Machine-learning estimates, not calculations

Compound; Method; Remark; Separation work [J/m^2]
MgAu (110) [Pm-3m]/TiO2 (112) [I4_1/amd] interface; ML-r2SCAN+rVV10; this method failed a lab check: work of separation; 0.94